Surrogate-model predictions

With ML-HSE06, we obtain for substitutional boron complexed with an interstitial fluorine atom (B<sub>Ge</sub>–F<sub>i</sub>) in germanium-I a binding energy ((B<sub>Ge</sub>–F<sub>i</sub>)<sup>0</sup> formed from B<sub>Ge</sub><sup>-1</sup> + F<sub>i</sub><sup>+1</sup>, energy released on pairing) of 0.72 eV. Calculations on N migration by the interstitial mechanism in BeO in P63mc (wurtzite, charge +1) with ML-predicted r²SCAN yield a migration barrier of 2.07 eV. With ML-HSE06, we obtain for silver replacing gallium complexed with manganese replacing gallium (Ag<sub>Ga</sub>–Mn<sub>Ga</sub>) in hexagonal gallium nitride a binding energy ((Ag<sub>Ga</sub>–Mn<sub>Ga</sub>)<sup>-1</sup> formed from Ag<sub>Ga</sub><sup>-1</sup> + Mn<sub>Ga</sub><sup>0</sup>, energy released on pairing) of 0.7 eV. Calculations on calcium replacing hafnium complexed with an interstitial carbon atom (Ca<sub>Hf</sub>–C<sub>i</sub>) in monoclinic hafnium oxide in P2<sub>1</sub>/c with ML-HSE06 yield a binding energy (neutral defects, energy released on pairing) of 5.16 eV. Calculations on lithium replacing aluminum complexed with zinc replacing aluminum (Li<sub>Al</sub>–Zn<sub>Al</sub>) in theta-alumina in C2/m with ML-predicted HSE06 yield a binding energy (E<sub>F</sub> at the VBM, energy released on pairing) of 0.01 eV. Calculations on chlorine replacing oxygen complexed with sulfur replacing oxygen (Cl<sub>O</sub>–S<sub>O</sub>) in periclase (magnesium oxide) with ML-HSE06 yield a binding energy (E<sub>F</sub> at the CBM, energy released on pairing) of 0.12 eV. With ML-predicted HSE06, we obtain for substitutional aluminum complexed with substitutional palladium (Al<sub>C</sub>–Pd<sub>C</sub>) in cubic diamond (carbon) a binding energy ((Al<sub>C</sub>–Pd<sub>C</sub>)<sup>+1</sup> formed from Al<sub>C</sub><sup>0</sup> + Pd<sub>C</sub><sup>+1</sup>, energy released on pairing) of 3.81 eV. With surrogate r²SCAN, we obtain for carbon interstitial migration in wurtzite zinc oxide in P6<sub>3</sub>mc (neutral charge state) a migration barrier of 1.47 eV. Calculations on Mg on Mo's site next to Zn on Mo's site in 2H-MoS2 in P63/mmc with ML-HSE06 yield a binding energy ((Mg<sub>Mo</sub>–Zn<sub>Mo</sub>)<sup>0</sup> formed from Mg<sub>Mo</sub><sup>0</sup> + Zn<sub>Mo</sub><sup>0</sup>, energy released on pairing) of 1.18 eV. Calculations on S migration by the interstitial mechanism in SiGe in F-43m (ordered zinc-blende, charge +1) with surrogate r²SCAN yield a migration barrier of 1.39 eV. With ML-HSE06, we obtain for arsenic replacing copper complexed with rhenium replacing copper (As<sub>Cu</sub>–Re<sub>Cu</sub>) in cubic cuprous oxide in Pn-3m a binding energy (E<sub>F</sub> at the CBM, energy released on pairing) of 0.37 eV. With ML-predicted HSE06, we obtain for Mo on Ge's site next to P on Ge's site in rutile GeO2 in P42/mnm (remark: shallow levels aren't counted) a trap level E<sub>t</sub> − E<sub>v</sub> (+1/0) of 3.43 eV. With surrogate HSE06, we obtain for tin replacing silicon complexed with a nitrogen monovacancy (Sn<sub>Si</sub>–V<sub>N</sub>) in beta-silicon nitride in P6<sub>3</sub>/m a binding energy ((Sn<sub>Si</sub>–V<sub>N</sub>)<sup>-3</sup> formed from Sn<sub>Si</sub><sup>-2</sup> + V<sub>N</sub><sup>-1</sup>, energy released on pairing) of 1.64 eV. With surrogate HSE06, we obtain for tantalum replacing zirconium complexed with a zirconium monovacancy (Ta<sub>Zr</sub>–V<sub>Zr</sub>) in monoclinic ordered Hf<sub>0.5</sub>Zr<sub>0.5</sub>O<sub>2</sub> in Pc (an ordered alloy) (remark: shallow levels aren't counted) a trap level E<sub>t</sub> − E<sub>v</sub> (+1/0) of 1.4 eV. With ML-estimated r²SCAN, we obtain for argon interstitial migration in zircon-type hafnium silicate in I4<sub>1</sub>/amd (neutral charge state) a migration barrier of 0.18 eV. Calculations on bromine replacing nitrogen complexed with an interstitial iron atom (Br<sub>N</sub>–Fe<sub>i</sub>) in wurtzite aluminum nitride with surrogate HSE06 yield a binding energy (neutral defects, energy released on pairing) of 0.48 eV. Calculations on fluorine replacing oxygen complexed with sodium replacing lanthanum (F<sub>O</sub>–Na<sub>La</sub>) in A-type lanthanum oxide with surrogate HSE06 (remark: shallow levels aren't counted) yield a trap level E<sub>t</sub> − E<sub>v</sub> (+1/-1) of 1 eV. With surrogate HSE06, we obtain for boron replacing gallium complexed with phosphorus replacing arsenic (B<sub>Ga</sub>–P<sub>As</sub>) in zinc blende gallium arsenide in F-43m a binding energy ((B<sub>Ga</sub>–P<sub>As</sub>)<sup>0</sup> formed from B<sub>Ga</sub><sup>0</sup> + P<sub>As</sub><sup>0</sup>, energy released on pairing) of -0.12 eV. With estimated HSE06, we obtain for interstitial N next to interstitial Na in diamond cubic Si in Fd-3m a binding energy (E<sub>F</sub> at the CBM, energy released on pairing) of 1.2 eV. With estimated r²SCAN, we obtain for diffusion of the O<sub>Si</sub>-V<sub>Si</sub> complex in 4H-silicon carbide in P6<sub>3</sub>mc (2- charge state) a migration barrier of 6.33 eV. Calculations on arsenic replacing oxygen complexed with nitrogen replacing oxygen (As<sub>O</sub>–N<sub>O</sub>) in quartz (silica) in P3<sub>2</sub>21 with ML-estimated HSE06 yield a binding energy (neutral defects, energy released on pairing) of 2.11 eV. Calculations on Nb on Si's site next to Ti on Si's site in Si2N2O in Cmc21 with ML-predicted HSE06 (remark: shallow levels aren't counted) yield a trap level E<sub>t</sub> − E<sub>v</sub> (-2/-3) of 6.54 eV. Calculations on a gallium interstitial complexed with an interstitial lithium atom (Ga<sub>i</sub>–Li<sub>i</sub>) in monoclinic gallium oxide with estimated HSE06 (remark: shallow levels aren't counted) yield a trap level E<sub>t</sub> − E<sub>v</sub> (+2/0) of 4.13 eV. Calculations on diffusion of the Si<sub>Zn</sub>-V<sub>Zn</sub> complex in zinc blende ZnS in F-43m (neutral charge state) with ML-predicted HSE06 yield a migration barrier of 2.2 eV. Calculations on a gallium antisite on the phosphorus site complexed with oxygen replacing phosphorus (Ga<sub>P</sub>–O<sub>P</sub>) in zinc blende gallium phosphide with surrogate HSE06 (remark: shallow levels aren't counted) yield a trap level E<sub>t</sub> − E<sub>v</sub> (+1/0) of 0.59 eV. With estimated HSE06, we obtain for nickel replacing cerium complexed with an interstitial vanadium atom in ceria (CeO<sub>2</sub>) in Fm-3m (remark: shallow levels aren't counted) a trap level E<sub>t</sub> − E<sub>v</sub> (+3/+2) of 0.96 eV. Calculations on iron replacing scandium complexed with an interstitial hydrogen atom (Fe<sub>Sc</sub>–H<sub>i</sub>) in bixbyite scandium oxide with ML-predicted HSE06 (remark: shallow levels aren't counted) yield a trap level E<sub>t</sub> − E<sub>v</sub> (+2/+1) of 0.75 eV. Calculations on germanium replacing boron complexed with a nitrogen antisite on the boron site (Ge<sub>B</sub>–N<sub>B</sub>) in c-boron nitride with estimated HSE06 yield a binding energy (E<sub>F</sub> at midgap, energy released on pairing) of 0.47 eV. Calculations on an oxygen antisite on the titanium site complexed with a titanium monovacancy (O<sub>Ti</sub>–V<sub>Ti</sub>) in rutile (titanium dioxide) with surrogate HSE06 yield a binding energy ((O<sub>Ti</sub>–V<sub>Ti</sub>)<sup>-6</sup> formed from O<sub>Ti</sub><sup>-2</sup> + V<sub>Ti</sub><sup>-4</sup>, energy released on pairing) of 0.02 eV. Calculations on phosphorus replacing zirconium complexed with yttrium replacing silicon (P<sub>Zr</sub>–Y<sub>Si</sub>) in zircon-type ZrSiO<sub>4</sub> with ML-estimated HSE06 (remark: shallow levels aren't counted) yield a trap level E<sub>t</sub> − E<sub>v</sub> (-2/-4) of 6.03 eV. Calculations on Al on In's site next to S on P's site in zinc-blende InP in F-43m with ML-HSE06 yield a binding energy (E<sub>F</sub> at midgap, energy released on pairing) of -0.06 eV. With surrogate r²SCAN, we obtain for boron interstitial migration in garnet YAG in Ia-3d (1- charge state) a migration barrier of 1.32 eV.